Estimates for ideal, clean interfaces

tetragonal TaP(103)/orthorhombic Ga(001) interface | ML-estimated r2SCAN+rVV10 | work of separation: 1.5 J/m²
P4/nmm ZrSiS(001) on I4/mmm Tb2O2Te(102) | ML-estimated r2SCAN+rVV10 (remark: this method failed a lab check: work of separation) | work of separation: 0.5 J/m²
orthorhombic YAlO3(100)/cubic Gd2O3(110) interface | ML-estimated r2SCAN+rVV10 | work of separation: 2 J/m²
R-3c AlF3(0001) on I-42m Ag2BaGeS4(110) | ML-estimated r2SCAN+rVV10 | work of separation: 0.8 J/m²
cubic Ag2O(110)/orthorhombic Sc2Te3(001) interface | ML-estimated r2SCAN+rVV10 | work of separation: 1.5 J/m²
KMgF3(110)/Cu3Au(111) interface | ML-estimated r2SCAN+rVV10 (remark: this method failed a lab check: a work of adhesion's change between two substrates) | work of separation: 0.5 J/m²
rhombohedral CaCN2(01-12)/orthorhombic KCuO2(110) interface | ML-estimated r2SCAN+rVV10 | work of separation: 0.4 J/m²
orthorhombic ZrTe5(010)/cubic Fe(111) interface | ML-estimated r2SCAN+rVV10 | work of separation: 1.5 J/m²
hexagonal Mg(0001)/cubic AlSb(111)B interface | ML-estimated r2SCAN+rVV10 (remark: this method failed a lab check: work of separation) | work of separation: 0.9 J/m²
P6/mmm YCu5(0001) on P-3m1 Ge2As2Te5(0001) | ML-estimated r2SCAN+rVV10 (remark: this method failed a lab check: work of separation) | work of separation: 1.5 J/m²
P-6m2 LiPd(0001) on P21/m Ta2Se3(10-1) | ML-estimated r2SCAN+rVV10 | work of separation: 1.6 J/m²
tetragonal V5Si3(100)/cubic SrZrO3(100) interface | ML-estimated r2SCAN+rVV10 (remark: this method failed a lab check: work of separation) | work of separation: 2.4 J/m²